Surrogate-model predictions

## cubic GaSb, F on Sb's site next to interstitial O
estimated HSE06 results
binding energy for E_F pinned at mid-gap: 0.9 eV

## diamond, nearest-neighbor pair of interstitial F and Mg in place of one C atom
estimated HSE06 results
fixed-charge binding energy for Mg_C(-1) + F_i(-1) → Mg_C–F_i(-2): 0.91 eV

## monoclinic ZrO2, V_Zr vacancy beside Na in place of one Zr atom
estimated HSE06 results
pair binding energy at total charge -3: 0.92 eV

## β-Si3N4 in P63/m, substitutional Nb on the Si sublattice beside a C atom occupying a Si site
estimated HSE06 results
binding energy associated with C_Si(-2) + Nb_Si(0) → C_Si–Nb_Si(-2): 1.95 eV